Estimates, from a fitted model

For each compound: ML-estimated c-axis lattice constant [Å]; ML-estimated average volume per atom [Å³ per atom]; ML-estimated linear thermal expansion coefficient [ppm/K]; ML-estimated bulk modulus [gigapascals]
R-3m CuTaGe2 is 11.6, 15.31, 11.2, 150
R-3c CdO6RuSr3 is 12.1, 14.12, 12.1, 120
R-3 Rh4Ti3 is 9.9, 14.59, 9.9, 210
P4/nmm K0.08Cs0.92MnSb is 9.8, 33.7, 23.5, 21
I4/mmm In0.94Pb0.06 is 6.6, 26.6, 28.1, 40
P4mm Pb0.77Bi0.23Ti0.5Fe0.5O3 is 6.8, 13.17, 8.0, 90
P4/mmm AuPPd5 is 6.8, 15.02, 13.2, 170
P-6 As7La2Li9Mn3 is 7.0, 18.67, 18.4, 47
P4/mmm Si2Pd is 5.1, 15.29, 11.5, 140
I-42m CoGeK2Se4 is 8.8, 27.6, 23.8, 24
P6/mmm Au5Gd is 5.2, 19.38, 13.7, 120
I41/amd Gd0.46Y0.54VO4 is 6.3, 13.57, 4.7, 130
R-3m Cl6SrZr is 16.0, 29.0, 22.3, 16
I4/mmm Al3Zr0.9Sc0.1 is 17.9, 17.36, 13.4, 100
R-3c NaO12P3Ti2 is 17.8, 12.60, 6.6, 78
P63/m Tb3Cr2C6 is 5.4, 12.81, 8.9, 150
R-3 Ag8H24F6Cl2Tc is 10.8, 11.25, 28.4, 22
R-3c O8Rb2W is 11.3, 16.38, 35.3, 26
I4/mmm Dy2SrY2O7 is 13.1, 14.39, 9.7, 140
P4/nmm NaFe0.9Co0.1As is 8.3, 18.51, 23.3, 51
P-62m TmLiSn is 4.73, 22.4, 15.1, 59
I4/mmm LiPbRh2 is 5.2, 15.19, 13.3, 140
P6/mmm RbZr5 is 7.0, 28.9, 12.4, 44
P4/mbm Sc2FeSi0.1B1.9Rh5 is 3.20, 13.14, 10.7, 210
P63/mmc Ti3Al0.71Ga0.29 is 5.4, 16.72, 10.3, 110
I4/mmm Ca0.7La0.3Fe0.702Pd0.298As2 is 12.1, 20.1, 15.3, 75
R32 B2BaBi2O7 is 13.4, 14.13, 17.8, 57
P63 AlO9Sm3W is 6.9, 12.21, 7.8, 160
I4/mmm Sr2Cd0.6Mn0.4O2Cu1.5S2 is 23.0, 16.72, 14.8, 77
P4/mmm AsFe5Tl is 5.3, 13.98, 14.8, 100
I4/mmm Ba2CrFeO6 is 11.1, 13.20, 11.3, 140
R-3m In2PbTe4 is 28.8, 33.1, 16.2, 27